Estimates from a network trained on simulations for known or invented materials (not simulated directly):

With ML-r2SCAN+U, we obtain for cubic Fe₄Zn₃CaCl₁₂ (Im3̄) a specific heat at constant volume at 298 K of 0.547 kJ/(kg K).
Calculations on tetragonal Ag₈PdP₄ (I4/m) with ML-DFT-r2SCAN yield a specific heat at constant volume at 298 K of 0.278 kJ/(kg K).
With ML-r2SCAN+U, we obtain for monoclinic RhRb₂F₅ (C2/c) a specific heat at constant volume at 298 K of 0.476 kJ/(kg K).
Calculations on K3Sb(O2)4 (I-42m) with ML-DFT-r2SCAN yield a specific heat at constant volume at 298 K of 0.654 kJ/(kg K).
Calculations on LiMn2CdGa2O8 (Pba2) with ML-r2SCAN+U yield a specific heat at constant volume at 298 K of 0.529 kJ/(kg K).
Calculations on AlGa3N4 (Cm) with ML-DFT-r2SCAN yield a specific heat at constant volume at 298 K of 0.463 kJ/(kg K).
Calculations on Ba3Fe3AsSi2O14 (P321) with ML-r2SCAN+U yield a specific heat at constant volume at 298 K of 0.455 kJ/(kg K).
With ML-DFT-r2SCAN, we obtain for rhombohedral AlSrF₆ (R3̄m) a specific heat at constant volume at 298 K of 0.735 kJ/(kg K).
With ML-DFT-r2SCAN, we obtain for hexagonal Al₁₀Fe₃ (P6₃/mmc) a specific heat at constant volume at 298 K of 0.640 kJ/(kg K).
Calculations on trigonal SnMnPoO₆ (P321) with ML-r2SCAN+U yield a specific heat at constant volume at 298 K of 0.365 kJ/(kg K).
Calculations on orthorhombic MoCrF₇ (Cmcm) with ML-r2SCAN+U yield a specific heat at constant volume at 298 K of 0.643 kJ/(kg K).
With ML-DFT-r2SCAN, we obtain for triclinic Re₃Te₃Se₂S (P1) a specific heat at constant volume at 298 K of 0.185 kJ/(kg K).
Calculations on rhombohedral Al₉Zr₅ (R3̄m) with ML-DFT-r2SCAN yield a specific heat at constant volume at 298 K of 0.442 kJ/(kg K).
With ML-DFT-r2SCAN, we obtain for cubic TcTeS (F4̄3m) a specific heat at constant volume at 298 K of 0.262 kJ/(kg K).
With ML-r2SCAN+rVV10, we obtain for cubic BeHg₃Te₄ (P4̄3m) a specific heat at constant volume at 298 K of 0.168 kJ/(kg K).
With ML-DFT-r2SCAN, we obtain for monoclinic NaScP₂O₇ (sodium scandium diphosphate) (C2) a specific heat at constant volume at 298 K of 0.728 kJ/(kg K).